At the ML-r2SCAN+rVV10 level, the (121) surface of La5GaSe4 (space group I4/m) shows a work function of 2.73 eV. According to ML-r2SCAN, a neutral vacancy on the Mo sublattice in monoclinic MoAl4 (space group Cm) (molybdenum chemical potential at its upper limit) has a defect formation enthalpy ΔH_f of 2.54 eV. According to ML-r2SCAN, orthorhombic Re2AlB2 (space group Cmmm) has a bulk modulus of 293 GPa. At the ML-r2SCAN level, trigonal Mg4V2O9 (space group P-3c1) shows a static dielectric constant κ of 18.2. At the ML-r2SCAN level, monoclinic CaGaH5 (space group P2_1/c) shows a high-frequency dielectric constant ε_∞ of 3.78. According to ML-r2SCAN, Nd2CdGe2 (space group P4/mbm) has a free-carrier plasma frequency of 2.74 eV. At the ML-r2SCAN+rVV10 level, PtSbS4 (space group P2/m) shows a predicted energy gap of 0.00 eV. At the ML-r2SCAN+rVV10 level, non-crystalline Hf0.58Ti0.24Sr0.18Ox (remark: a learned potential made the glass) shows a modulus of elasticity of 116 GPa.